Estimated by a model fitted to DFT

anatase TiO₂ in No. 141, W hopping between interstitial positions, q=+3 | ML-HSE06 | migration barrier 1.82 eV